Learned estimates of DFT results for materials that may not exist (not first-principles results).

When a (11-2)-oriented surface of monoclinic Ba12Bi4Pt6Rh (C2/m) is calculated with ML-r2SCAN+rVV10, the surface energy is 0.58 J/m².
When LaY14Mg (Amm2) is calculated with ML-r²SCAN, the formation energy is 0.05 eV per atom.
When a film of TaRh3 on β-Ga2O3(010) is calculated with ML-r2SCAN with HSE06 band edges (remark: this method failed a lab check), the electron barrier is 0.59 eV.
When the InGaSb (In fraction 0.0625)/InAlSb (In fraction 0.5) interface, strained to CdTe (001) is calculated with ML-HSE06 with spin–orbit coupling (remark: this method failed a lab check), the hole barrier from the first layer into the second is 0.36 eV.
We ran ML-r²SCAN on hexagonal Sr3TaAl2F17 (P6/mmm) and found that its electronic permittivity is 2.13.
When a (110)-oriented surface of triclinic Pt2O2NCl5 (P-1) is calculated with ML-r2SCAN+rVV10, the surface energy is 0.15 J/m².
We ran ML-r²SCAN on the (310) surface of GaIn (I41/a) and found that its work function is 4.03 eV.
When amorphous Al24.7Si7.3Y6.6O61.5 is calculated with ML-r2SCAN with HSE06's shift (remark: a learned potential made the glass; this method failed a lab check), the predicted Tauc gap is 6.08 eV.
We ran ML-r²SCAN on a (001)-oriented surface of tetragonal Gd2SnN2 (I4/mmm) and found that its surface energy is 1.01 J/m².
When a film of NbIr on GaAs(001) is calculated with ML-r2SCAN with HSE06 band edges (remark: this method failed a lab check), the electron barrier is 0.54 eV.
When BaNi3In4 (R-3m) is calculated with ML-r2SCAN+rVV10, the bulk modulus is 65 GPa.
When LiRb3K2Sb2 (P3m1) is calculated with ML-r2SCAN+rVV10, the predicted band gap is 0.84 eV.
When BiTe2 (P6/mmm) is calculated with ML-r²SCAN, the shear modulus is 9.9 GPa.
When orthorhombic YCoAl (Imma) is calculated with ML-r²SCAN, the plasma frequency is 3.15 eV.
When amorphous Si50Fe45Al5 oxynitride with 19% N is calculated with ML-r2SCAN+rVV10 (remark: a learned potential made the glass), the density is 3.48 g/cm³.
When a (0001)-oriented surface of rhombohedral CuScSe2 (R-3m) is calculated with ML-r²SCAN, the ionization potential is 5.08 eV.
We ran ML-r²SCAN on a (10-13)-oriented surface of trigonal Ti2Ga2W14N17 (P3m1) and found that its surface energy is 2.43 J/m².
When the InAlP (In fraction 0.5625)/GaAs interface, strained to In0.8125Al0.1875P (001) is calculated with ML-HSE06 with spin–orbit coupling (remark: this method failed a lab check), the electron barrier from the first layer into the second is -0.40 eV.
We ran ML-r2SCAN+U on a (201)-oriented surface of orthorhombic Al2WO6 (Pnma) and found that its surface energy is 1.10 J/m².
When rhombohedral CaTiO3 (R-3) is calculated with ML-DD-r2SCANH with spin-orbit coupling, the predicted band gap is 6.36 eV.
We ran ML-r²SCAN on Na2PaTe3 (C2/m) and found that its electronic permittivity by r2SCAN is 6.18.
When a neutral missing Ni atom in hexagonal NiRu7 (P-6m2) (Ni-rich) is calculated with ML-r²SCAN, the formation energy is 2.12 eV.
We ran ML-r2SCAN+rVV10 with HSE06 band edges on the TeO2(110) (P4_12_12)/CuScO2(10-10) (P6_3/mmc) heterojunction and found that its valence offset (film less substrate) is -1.16 eV.
When amorphous Si60La26Ta14 oxynitride with 39% N is calculated with ML-r²SCAN (remark: a learned potential made the glass), the predicted gap with tail states is 2.81 eV.